Surrogate-model predictions

Task: estimate the estimated r2SCAN+rVV10 result for Ti3AlN(100) (Pm-3m)/BaSe(100) (Fm-3m) (remark: this method failed a lab check: work of separation).
Answer: separation work 0.79 J m-2

Task: estimate the estimated r2SCAN+rVV10 result for V(100) (Im-3m)/AlN(10-10) (P63mc) (remark: this method failed a lab check: work of separation).
Answer: separation work 2.84 J m-2

Q: What does estimated r2SCAN+rVV10 give for the tungsten carbide-type TaN(10−10)/Pd(001) interface (remark: this method has passed no lab check, and failed one on pairs that react)?
A: The ideal work of separation (W_sep) is 2.45 J m-2.

Q: What does estimated r2SCAN+rVV10 give for Ru2Si(100) (Pnma)/PdGe(011) (Pnma)?
A: The separation work is 3.47 J m-2.

Task: estimate the estimated r2SCAN+rVV10 result for Fd-3m LaRu2(110) on R-3 MnTiO3(01-12) (remark: this method failed a lab check: work of separation).
Answer: separation work 2.12 J m-2

Q: What does estimated r2SCAN+rVV10 give for NbN(10-10) (P-6m2)/NiS(11-20) (R3m)?
A: The separation work is 0.95 J m-2.

Q: What does estimated r2SCAN+rVV10 give for Ni2B(110) (I4/mcm)/TiSb2(112) (I4/mcm)?
A: The separation work is 3.07 J m-2.

Q: What does estimated r2SCAN+rVV10 give for GaPO4(0001) (P3121)/Y6WO12(10-11) (R-3)?
A: The separation work is 2.72 J m-2.

Task: estimate the estimated r2SCAN+rVV10 result for PdTe(10-10) (P63/mmc)/MnSb(10-10) (P63/mmc).
Answer: separation work 1.6 J m-2

Q: What does estimated r2SCAN+rVV10 give for SrSe(100) (Fm-3m)/KMgF3(100) (Pm-3m)?
A: The separation work is 0.47 J m-2.

Task: estimate the estimated r2SCAN+rVV10 result for Ba3P2O8(0001) (R-3m)/ScPO4(110) (I41/amd).
Answer: separation work 0.62 J m-2

Q: What does estimated r2SCAN+rVV10 give for I4/mmm TiAl3(001) on Fm-3m ErSb(100)?
A: The separation work is 1.88 J m-2.

Task: estimate the estimated r2SCAN+rVV10 result for Nb3Te(100) (Pm-3n)/Ca4Sb2O(001) (I4/mmm) (remark: this method failed a lab check: work of separation).
Answer: separation work 1.31 J m-2

Q: What does estimated r2SCAN+rVV10 give for TiIr3(111) (Pm-3m)/TiAl(001) (P4/mmm)?
A: The separation work is 5.72 J m-2.

Task: estimate the estimated r2SCAN+rVV10 result for the Si-terminated W5Si3(110)/Nb(110) interface (remark: this method has passed no lab check, and failed one on pairs that react).
Answer: ideal work of separation (W_sep) 4.18 J m-2

Q: What does estimated r2SCAN+rVV10 give for Fm-3m CoSi2(110) on F-43m NiMnSb(110)?
A: The separation work is 2.74 J m-2.